# Estimates from a network trained on simulations for materials that may not exist (not calculations)

[ML-r2SCAN] largely disordered AgPt gate electrode on Al2O3, interfacial oxygen 2 nm⁻² (remark: a learned potential made the glass): unrelaxed work of separation = 1.80 J/m2
[ML-r2SCAN] crystalline MoVN2 gate electrode on Al2O3, interfacial oxygen 4.5 nm⁻² (remark: a learned potential made the glass): unrelaxed work of separation = 2.84 J/m2
[ML-r2SCAN] crystalline Ti3ZrN4 gate electrode on HfSiO4, interfacial oxygen 7 nm⁻² (remark: a learned potential made the glass): unrelaxed work of separation = 3.18 J/m2
[ML-r2SCAN] PbSn gate electrode on HfSiO4 (remark: a learned potential made the glass): unrelaxed work of separation = 0.18 J/m2
[ML-r2SCAN] YPt on amorphous SiO2 (remark: a learned potential made the glass): unrelaxed work of separation = 1.84 J/m2
[ML-r2SCAN] crystalline Hf3WC4 gate electrode on ZrO2, interfacial oxygen 2 nm⁻² (remark: a learned potential made the glass): unrelaxed work of separation = 4.16 J/m2
[ML-r2SCAN] Pd3Mo gate electrode on HfO2 (remark: a learned potential made the glass): unrelaxed work of separation = 1.37 J/m2
[ML-r2SCAN] crystalline Nb3TaN4 gate electrode on Al2O3, interfacial oxygen 2 nm⁻² (remark: a learned potential made the glass): unrelaxed work of separation = 3.15 J/m2
[ML-r2SCAN] Sb3Pb on amorphous HfO2 with 2 O/nm² between them (remark: a learned potential made the glass): unrelaxed work of separation = 1.30 J/m2
[ML-r2SCAN] NbRe gate electrode on HfO2 (remark: a learned potential made the glass): unrelaxed work of separation = 3.08 J/m2
[ML-r2SCAN] Ir3Nb on amorphous HfSiO4 (remark: a learned potential made the glass): unrelaxed work of separation = 1.44 J/m2
[ML-r2SCAN] Tl3Al on amorphous HfSiO4 (remark: a learned potential made the glass): unrelaxed work of separation = 0.38 J/m2
[ML-r2SCAN] crystalline HfAlC2 gate electrode on HfSiO4, interfacial oxygen 4.5 nm⁻² (remark: a learned potential made the glass): unrelaxed work of separation = 2.08 J/m2
[ML-r2SCAN] largely disordered CaZr gate electrode on HfO2 (remark: a learned potential made the glass): unrelaxed work of separation = 3.68 J/m2
[ML-r2SCAN] Lu3Ca on amorphous HfO2 (remark: a learned potential made the glass): unrelaxed work of separation = 3.67 J/m2
[ML-r2SCAN] ReRu gate electrode on Al2O3 (remark: a learned potential made the glass): unrelaxed work of separation = 1.74 J/m2
[ML-r2SCAN] crystalline Ti3ZrN4 gate electrode on HfO2, interfacial oxygen 7 nm⁻² (remark: a learned potential made the glass): unrelaxed work of separation = 4.63 J/m2
[ML-r2SCAN] AlZr gate electrode on SiO2 (remark: a learned potential made the glass): unrelaxed work of separation = 1.51 J/m2
[ML-r2SCAN] ZrTi gate electrode on ZrO2 (remark: a learned potential made the glass): unrelaxed work of separation = 4.51 J/m2
[ML-r2SCAN] crystalline OsTi gate electrode on HfO2 (remark: a learned potential made the glass): unrelaxed work of separation = 3.84 J/m2
[ML-r2SCAN] Ru3Zr on amorphous SiO2 (remark: a learned potential made the glass): unrelaxed work of separation = 1.69 J/m2
[ML-r2SCAN] largely disordered Lu3Nb gate electrode on ZrO2, interfacial oxygen 4.5 nm⁻² (remark: a learned potential made the glass): unrelaxed work of separation = 4.94 J/m2
[ML-r2SCAN] crystalline W3TiN4 gate electrode on ZrO2, interfacial oxygen 2 nm⁻² (remark: a learned potential made the glass): unrelaxed work of separation = 3.72 J/m2
[ML-r2SCAN] Nb3Re gate electrode on SiO2 (remark: a learned potential made the glass): unrelaxed work of separation = 2.25 J/m2